Q: What does ML-r²SCAN+rVV10 with HSE06 band edges give for the Pt(001)/CaZrO3(001) interface?
A: The n-type Schottky barrier height is 2.63 eV.

Q: What does ML-r²SCAN+rVV10 with HSE06 band edges give for the Co(0001)/Na2O(111) interface?
A: The n-type Schottky barrier height is 2.55 eV.

Q: What does ML-r²SCAN+rVV10 with HSE06 band edges give for In(101) on LiGaO2(100) (β-NaFeO2 structure)?
A: The n-type Schottky barrier height is 1.55 eV.

Task: estimate the ML-r²SCAN+rVV10 with HSE06 band edges result for the V(110)/MgGa2O4(001) interface.
Answer: n-type Schottky barrier height 0.73 eV